# Output of a DFT surrogate for real and hypothetical materials (not calculations)

When melt-quenched amorphous 62.6SnO2-25.7ZrO2-11.7B2O3 (mol%) is calculated with ML-r²SCAN+rVV10 (remark: a learned potential made the glass), the ΔE_f is -2.31 eV/atom.

We ran ML-r2SCAN meta-GGA on a-W60Al21Mo19 (remark: a learned potential made the glass) and found that its ΔE_f is 0.26 eV/atom.